At the ML-r²SCAN level, InPdPtSc (#216) shows an energy of the lowest-lying plasmon of 12.2 eV.
At the ML-r²SCAN level, Ga2Ni8P (#12) shows an energy of the lowest-lying plasmon of 18.3 eV.
At the ML-r²SCAN level, Ba3Ge3Pd2 (#63) shows an energy of the lowest-lying plasmon of 10.7 eV.
According to ML-r²SCAN, Ir2Mg5Y (#71) has an energy of the lowest-lying plasmon of 11.9 eV.
According to ML-r²SCAN, Al4Mg17Mo3Y3 (#6) has an energy of the lowest-lying plasmon of 12.7 eV.
According to ML-r²SCAN, La7Y12ScIn7Ga (P4/mmm) has an energy of the lowest-lying plasmon of 11.7 eV.
According to ML-r2SCAN+rVV10, Ba2Ca4N2Sn (#6) has an energy of the lowest-lying plasmon of 8.9 eV.
At the ML-r²SCAN level, AlBa2Cu3Ni4 (#115) shows an energy of the lowest-lying plasmon of 9.9 eV.
According to ML-r²SCAN, TiTeSi2 (P63/mmc) has an energy of the lowest-lying plasmon of 18.3 eV.
According to ML-r²SCAN, Ni7P2Sc (#139) has an energy of the lowest-lying plasmon of 18.0 eV.
According to ML-r²SCAN, Y6Ga3As2RuS7 (P4/nmm) has an energy of the lowest-lying plasmon of 18.1 eV.
At the ML-r²SCAN level, Te2Ag (I4/mcm) shows an energy of the lowest-lying plasmon of 12.9 eV.